Machine-learning estimates, not calculations

When La_Si with a neighbouring V_Si, q = +3 in SiC (4H) is calculated with surrogate r2SCAN, the activation energy for migration is 5.19 eV.

When migration of interstitial As in HfO2 [P21/c] (monoclinic, charge +5) is calculated with surrogate r2SCAN, the migration energy is 2.84 eV.